Properties predicted by machine learning for materials that may not exist

compound	symmetry	method	estimated bandgap energy [eV]
HfTiAlBi6P6Au	C2/m	ML-HSE06	0.00